# Approximate values from a learned model for real and hypothetical materials (not simulated directly)

[ML-r2SCAN with HSE06 band edges] NaBiSeS in C2/m, Bi vacancy, in the growth that favours it most (remark: further charges may be stable): formation energy with the Fermi level at midgap = 1.20 eV
[ML-r2SCAN with HSE06 band edges] HfNiO3 in P-1, interstitial Hf, at the allowed chemical potentials that minimize its formation energy (remark: further charges may be stable): formation energy with the Fermi level at midgap = 4.93 eV
[ML-r2SCAN with HSE06 band edges] ScBaF5 in Immm, F-on-Ba antisite, at the allowed chemical potentials that minimize its formation energy (remark: further charges may be stable): formation energy with the Fermi level at midgap = -0.53 eV
[ML-r2SCAN+rVV10 with HSE06 band edges] Ag2CdSnS4 in I-42m, Cd vacancy, in the growth that favours it most (remark: further charges may be stable): formation energy with the Fermi level at midgap = 1.55 eV
[ML-r2SCAN+rVV10 with HSE06 band edges] CsCuPS4 in I4/mcm, S on P's site, in the growth that favours it most (remark: further charges may be stable): formation energy with the Fermi level at midgap = 1.48 eV
[ML-r2SCAN with HSE06 band edges] Mg3BiAs2P in P63mc, Bi vacancy, in the growth that favours it most (remark: further charges may be stable): formation energy with the Fermi level at midgap = 1.67 eV
[ML-r2SCAN with HSE06 band edges] ordered LiGe0.5Si0.5S2 in Pmn21, N dopant on a S site, at the allowed chemical potentials that minimize its formation energy (remark: further charges may be stable): formation energy with the Fermi level at midgap = 1.79 eV
[ML-r2SCAN+rVV10 with HSE06 band edges] SrBe2Sb2 in P-3m1, interstitial Be, in the growth that favours it most (remark: further charges may be stable): formation energy with the Fermi level at midgap = 2.12 eV
[ML-r2SCAN with HSE06 band edges] IrSbS in Pbca, Au interstitial defect, at the allowed chemical potentials that minimize its formation energy (remark: further charges may be stable): formation energy with the Fermi level at midgap = 3.28 eV
[ML-r2SCAN+rVV10 with HSE06 band edges] Al2Zn12Sn2GeTe11Se2 in P-4m2, Ge on Zn's site, in the growth that favours it most (remark: further charges may be stable): formation energy with the Fermi level at midgap = 0.96 eV
[ML-r2SCAN with HSE06 band edges] ScAlN2 in P3m1, Al on Sc's site, in the growth that favours it most (remark: further charges may be stable): formation energy with the Fermi level at midgap = -0.19 eV
[ML-r2SCAN with HSE06 band edges] lanthanum orthoantimonate (LaSbO4) in C2/c, interstitial O, at the allowed chemical potentials that minimize its formation energy (remark: further charges may be stable): formation energy with the Fermi level at midgap = 2.59 eV